Moreover, Nd1.8Sm0.2S3 has an ML-estimated electronic permittivity of 6.2.
Moreover, MnP2 has an ML-estimated elastic constant C33 of 318 GPa.